LaCo2GaN (lanthanum cobalt gallium nitride) (No. 63), neutral nitrogen vacancy, μ_N at the N-rich limit
functional: ML-r²SCAN
defect formation energy: 2.67 eV

C11H11NO5Zn (No. 2), neutral hydrogen vacancy, μ_H at the H-rich limit
functional: ML-r²SCAN
defect formation energy: 2.19 eV

Al-La-O glass (cation ratio Al:La = 54:46)
functional: ML-r2SCAN+rVV10
remark: a learned potential made the glass
density ρ: 4.84 g cm⁻³

Hf3InC (hafnium indium carbide) (No. 221)
functional: ML-r²SCAN
average linear thermal expansion coefficient at 300 K: 6.5 ×10⁻⁶ K⁻¹

BIrAl(11-20) slab (No. 156)
functional: ML-r²SCAN
surface energy per unit area: 1.48 J/m2

AlxGa1−xP (x = 0.9375)–InxGa1−xP (x = 0.25) heterointerface, pseudomorphic on GaAs(001)
functional: ML-HSE06 + spin-orbit coupling
remark: this method failed a lab check
conduction band step from the first layer to the second layer: 0.52 eV

ordered Ti0.25Hf0.75N(100) slab (No. 221)
functional: an ML model of the study of adsorption in HSE06 (starting from r2SCAN's structures)
DFT-HSE06 adsorption energy of atomic nitrogen: 0.30 eV

amorphous Al59Zr32Sc9 oxide
functional: ML-r2SCAN+rVV10
remark: a learned potential made the glass
formation energy per atom: -3.43 eV/atom

AgMgZnInN4 (No. 82)
functional: ML-r2SCAN+rVV10
E_form: 0.03 eV/atom

Mg6HfO8 (magnesium hafnium oxide) (No. 225)
functional: ML-r²SCAN
high-frequency dielectric constant: 3.14

Mn4Fe3 (P6/mmm), (11-20) surface
functional: ML-RPBE
ΔE_H (RPBE): -0.62 eV

CaAg2SiSe4 (I222), Ag vacancy
functional: ML-r2SCAN with HSE06 band edges
remark: further charges may be stable
E(0/-) - E_VBM: 0.02 eV

As-S-Si glass (35 at.% S and 7 at.% Si, balance As)
functional: an ML model of a learned potential
density ρ: 3.38 g cm⁻³

amorphous Si0.8Sc0.2O1.16N0.5 on GaN
functional: ML-r2SCAN with hybrid band edges
remark: a learned potential made the glass; this method failed a lab check
conduction band step from the semiconductor to the insulator: 2.98 eV

AuScTe2 (gold scandium telluride) (No. 194)
functional: ML-HSE06
estimated VBM–CBM gap: 0.41 eV

Co2NiGe (P21), (100) surface
functional: ML-RPBE
*CO adsorption energy ΔE from RPBE: -1.56 eV

PbUSn2S6 (R3)
functional: ML-r2SCAN+rVV10
B0: 37.5 GPa

Tl(0001)–BaO-terminated cubic perovskite-type BaZrO3(001) interface
functional: ML-r2SCAN+rVV10
remark: this method failed a lab check
interfacial cleavage energy: 0.51 J/m2

C7H15N3O5 (No. 4)
functional: ML-r²SCAN
static dielectric constant ε0: 4.18

Sr-Pt-Mn compound SrPtMn2 (No. 63), neutral manganese vacancy, μ_Mn at the Mn-rich limit
functional: ML-r²SCAN
defect formation energy: 1.10 eV

B14H13Ag2NO5P2 (No. 2)
functional: ML-r2SCAN+rVV10
B0: 16.2 GPa

GeSiON glass (27.8 at.% Ge, 7.8 at.% Si, 50.9 at.% O and 13.5 at.% N)
functional: an ML model of a learned potential
density ρ: 3.39 g cm⁻³

Pt(001)–calcite-type MgCO3(10−14) interface
functional: ML-r2SCAN+rVV10 with HSE06 band edges
n-type barrier height: 3.58 eV

RuPS (No. 4)
functional: ML-HSE06
high-frequency dielectric constant: 14.4